ILiO6Pd (No. 163) was studied in ML-DD-r2SCANH with spin-orbit coupling, where its estimated bandgap equals 4.10 eV.
TiB2/CdS(0001) was studied in ML-r2SCAN, where its interfacial energy σ equals 1.00 J/m2.
the Mo(110)/Ta3N5(001) interface was studied in ML-r2SCAN+rVV10 with HSE06 band edges (remark: this method failed a lab check), where its n-type Schottky barrier height equals 0.09 eV.
Within ML-r2SCAN, cesium beryllium phosphate (CsBePO4) (No. 82) is found to have a hole effective mass mp* of 5.2 m_0.
amorphous La62Si38 oxide was studied in an ML model of a learned potential, where its mass density ρm equals 5.06 g/cm3.
Within ML-r2SCAN, a (0001) slab of bismuth oxide (Bi2O3) (No. 159) is found to have a surface energy per unit area of 0.27 J/m2.
Within ML-HSE06, GaMnS4Sc (No. 62) is found to have an estimated bandgap of 2.32 eV.
LuOF (P2/m) was studied in ML-r2SCAN+U, where its shear modulus μ equals 67 GPa.